Approximate values from a learned model for real and hypothetical materials (not first-principles results).

| Formula | Symmetry | Method | Ionic part of the relative permittivity |
|---|---|---|---|
| triclinic Cs$_2$K$_2$IrO$_4$ | P$\bar{1}$, triclinic | ML-r2SCAN and HSE06 | 5.6 |
| Gd6Al2IrO14 | C2 | ML-r2SCAN and HSE06 | 12.2 |
| triclinic MoOSeCl$_7$ | P$\bar{1}$, triclinic | ML-r2SCAN+U and HSE06 | 2.59 |
| monoclinic NiTa$_2$O$_6$ (nickel tantalate) | C2/c, monoclinic | ML-r²SCAN | 13.3 |
| monoclinic Na$_2$Sc$_6$In$_2$W$_3$Se$_7$S$_{15}$ | P2$_1$/c, monoclinic | ML-r2SCAN and r2SCAN+rVV10 | 5.4 |
| rhombohedral Rb$_4$Ce$_3$YS$_8$ | R$\bar{3}$m, rhombohedral | ML-r²SCAN | 6.8 |
| AgLuO2 | R-3m | ML-r²SCAN | 5.4 |
| monoclinic ZrON | C2/m, monoclinic | ML-r²SCAN | 13.2 |
| tetragonal Ca$_2$MgGe$_2$Te$_7$ | P$\bar{4}$2$_1$m, tetragonal | ML-r²SCAN | 7.7 |
| rhombohedral Sb$_2$Sr$_3$Te$_6$ | R$\bar{3}$m, rhombohedral | ML-r2SCAN and r2SCAN+rVV10 | 32.8 |
| Na3AlP2 | Ibam | ML-r²SCAN | 8.6 |
| Ge(CO3)F | P-62c | ML-r2SCAN+U and HSE06 | 3.90 |
| monoclinic KCe$_3$Tl$_2$Se$_4$S$_2$ | Pm, monoclinic | ML-r2SCAN+rVV10 and HSE06 | 12.3 |
| LaY3F12 | F222 | ML-r²SCAN | 7.0 |
| monoclinic Ca$_2$Ta$_2$O$_7$ (calcium pyrotantalate) | P2$_1$, monoclinic | ML-r²SCAN | 31.6 |
| Sr3NdMnVO8 | Amm2 | ML-r2SCAN+U and HSE06 | 27.4 |
| rhombohedral KBe$_2$(BO$_3$)F$_2$ (KBBF) | R32, rhombohedral | ML-r²SCAN | 2.78 |
| triclinic ScPSe$_3$S | P$\bar{1}$, triclinic | ML-r2SCAN and r2SCAN+rVV10 | 3.13 |
| RbHgScF6 | P312 | ML-r²SCAN | 4.8 |
| orthorhombic Ag$_3$SbS$_4$ | Pmn2$_1$, orthorhombic | ML-r2SCAN and r2SCAN+rVV10 | 2.34 |
| Mg2ZnGe2O7 | P3m1 | ML-r²SCAN | 7.5 |
| tetragonal Sr$_5$Pb$_2$O$_8$ | I4/mmm, tetragonal | ML-r²SCAN | 20.7 |
| monoclinic BaAlSiN$_3$ | P2$_1$, monoclinic | ML-r²SCAN | 8.5 |
| tetragonal Ag$_2$MgGeS$_4$ | I$\bar{4}$2m, tetragonal | ML-r²SCAN | 2.43 |